crystal, symmetry, method, ε2 at 1.5 eV excluding the intraband (Drude) term
OSiNi11, C2/m, ML-r²SCAN, 31
Sc₆Zn₂B, #225, ML-r²SCAN, 25